Estimates from a network trained on simulations for real and hypothetical materials

Crystal; Space group; Functional; Remark; Top optical phonon [cm-1]
Li₂SnO₃; C2/c, No. 15; ML-r2SCAN; without LO-TO splitting; 657
Zr15Mn3Zn6Ge2; Pbcm; ML-r2SCAN; without LO-TO splitting; 275
Ni3In; Pm-3m; ML-r2SCAN; without LO-TO splitting; 259
Y₈MnAl₇O₂₄; P1̄, No. 2; ML-r²SCAN+U; without LO-TO splitting; 757